Surrogate-model predictions

a film of BaAu$_{2}$P$_{4}$(011) on WSe$_{2}$(0001) was studied in estimated r2SCAN+rVV10, where its work of separation (WoS) equals 0.35 J/m^2.

Fm-3m ZrB12(100) on P63/mmc Er(0001) was studied in estimated r2SCAN+rVV10, where its work of separation (WoS) equals 4.29 J/m^2.

a film of Nb(100) on YPt$_{3}$(100) was studied in estimated r2SCAN+rVV10, where its work of separation (WoS) equals 5.18 J/m^2.

Pnma Cr3C2(001) on Fm-3m LiI(100) was studied in estimated r2SCAN+rVV10 (remark: this method failed a lab check: work of separation), where its work of separation (WoS) equals 0.66 J/m^2.

Within estimated r2SCAN+rVV10, a film of ScNi$_{2}$(110) on TaTe$_{4}$(110) is found to have a work of separation (WoS) of 2.52 J/m^2.

a film of CuBr(110) on YScO$_{3}$(100) was studied in estimated r2SCAN+rVV10, where its work of separation (WoS) equals 0.91 J/m^2.

Within estimated r2SCAN+rVV10, Rh(001) deposited on Ca-ended CaTiO$_{3}$(010) (remark: this method failed a lab check: a work of adhesion's change between two substrates) is found to have an interfacial cleavage energy of 1.31 J/m^2.

a film of hexagonal NbN(10$\bar{1}$0) on NbGe$_{2}$(10$\bar{1}$0) was studied in estimated r2SCAN+rVV10, where its work of separation (WoS) equals 2.06 J/m^2.

Within estimated r2SCAN+rVV10, a film of Sb(0001) on SrZn$_{2}$As$_{2}$(0001) (remark: this method failed a lab check: work of separation) is found to have a work of separation (WoS) of 0.68 J/m^2.

Within estimated r2SCAN+rVV10, a film of YPt$_{3}$(110) on SrPd$_{2}$(100) is found to have a work of separation (WoS) of 3.04 J/m^2.

Within estimated r2SCAN+rVV10, a film of Ti$_{8}$C$_{5}$(0001) on Sn(101) is found to have a work of separation (WoS) of 3.23 J/m^2.

Cmcm ZrGe2(010) on I41md TaAs(001) was studied in estimated r2SCAN+rVV10, where its work of separation (WoS) equals 4.39 J/m^2.